# Surrogate-model predictions for known or invented materials

When a-Si$_{20.8}$La$_{15.1}$O$_{64.2}$ is calculated with ML-r2SCAN (remark: a learned potential made the glass), the ΔE$_f$ is -3.29 eV/atom. We ran ML-r²SCAN with HSE06's shift on a-Mg$_{29.5}$Al$_{13.2}$Zr$_{2.7}$O$_{54.6}$ (remark: a learned potential made the glass; this method failed a lab check) and found that its predicted E$_g$ (Tauc) is 4.91 eV. We ran ML-r2SCAN on tetragonal ZrCu [P4/nmm, no. 129] (remark: without LO-TO splitting) and found that its highest optical phonon frequency at Γ is 220 1/cm. We ran ML-r²SCAN+rVV10 with HSE06 band edges on I4/m Ti5Se4(100) on I4/mmm KAgO(110), fit 2 (remark: this method failed a lab check) and found that its φ$_{Bn}$ is 0.77 eV. When Al$_{0.5625}$Ga$_{0.4375}$As$_{0.4375}$P$_{0.5625}$/In$_{0.25}$Al$_{0.6875}$Ga$_{0.0625}$As$_{0.875}$P$_{0.125}$ grown on In$_{0.82}$Al$_{0.18}$As(001) is calculated with ML-HSE06 with spin–orbit coupling (remark: this method failed a lab check), the E$_v$(Al$_{0.5625}$Ga$_{0.4375}$As$_{0.4375}$P$_{0.5625}$) - E$_v$(In$_{0.25}$Al$_{0.6875}$Ga$_{0.0625}$As$_{0.875}$P$_{0.125}$) is 0.09 eV. When rhombohedral LiY$_2$Cu$_5$Se$_2$S$_4$ [R$\bar{3}$m, no. 166] is calculated with ML-HSE06, the optical dielectric constant is 7.06. When a NbS$_2$ contact to 1L MoSSe (S side down) is calculated with ML-r²SCAN+rVV10 with HSE06 band edges (remark: this method failed a lab check), the φ$_{Bn}$ is 1.55 eV. When rhombohedral Ca$_4$YScN$_4$ [R3m, no. 160] is calculated with ML-r²SCAN+rVV10, the compression modulus is 57 GPa. When orthorhombic MnGa$_2$F$_6$ [Pnma, no. 62] is calculated with ML-HSE06, the optical dielectric constant is 2.49. When In$_{0.4375}$Ga$_{0.5625}$Sb/Al$_{0.5625}$Ga$_{0.4375}$Sb grown on In$_{0.25}$Al$_{0.75}$Sb(001) is calculated with ML-HSE06 with spin–orbit coupling (remark: this method failed a lab check), the E$_c$(Al$_{0.5625}$Ga$_{0.4375}$Sb) - E$_c$(In$_{0.4375}$Ga$_{0.5625}$Sb) is 0.55 eV. When rhombohedral BaMn$_3$(CO$_3$)$_4$ [R32, no. 155] is calculated with ML-r²SCAN+U, the m$_e$* is 2.02 mₑ. When a rhombohedral BaTiF$_6$(01$\bar{1}$2)/orthorhombic Ca$_2$SiO$_4$(100) junction is calculated with ML-r²SCAN+rVV10 with HSE06 band edges, the E$_v$(BaTiF$_6$) - E$_v$(Ca$_2$SiO$_4$) is -3.11 eV.